Estimates for ideal, clean interfaces

Calculations on La(001) on a Ca-terminated orthorhombic perovskite-type CaSnO₃(010) substrate with surrogate r2SCAN+rVV10 (remark: this method failed a lab check: a work of adhesion's change between two substrates) yield a work of separation of 1.32 J/m².
Calculations on Fm3̄m HfO₂(110) on top of Pca2₁ ZrO₂(100) with surrogate r2SCAN+rVV10 yield a work of separation of 1.66 J/m².
With surrogate r2SCAN+rVV10, we obtain for Cmcm ZrSi₂(001) on top of Fm3̄m Au(111) a work of separation of 2.53 J/m².
With surrogate r2SCAN+rVV10, we obtain for Cu(111) on a CrB-type VB(111) substrate (remark: this method has passed no lab check, and failed one on pairs that react) a work of separation of 3.66 J/m².
With surrogate r2SCAN+rVV10, we obtain for Pm3̄n V₃Ge(100) on top of Im3̄m V(110) a work of separation of 4.79 J/m².
Calculations on Fm3̄m ScSe(100) on top of R3̄m CaGa₂As₂(101̄4) with surrogate r2SCAN+rVV10 (remark: this method failed a lab check: work of separation) yield a work of separation of 0.87 J/m².
With surrogate r2SCAN+rVV10, we obtain for R3̄m MgCN₂(011̄2) on top of P2₁/c HfO₂(101̄) a work of separation of 1.53 J/m².
With surrogate r2SCAN+rVV10, we obtain for Mg(0001) on a spinel-type ZnGa₂O₄(001) substrate (remark: this method failed a lab check: a work of adhesion's change between two substrates) a work of separation of 1.24 J/m².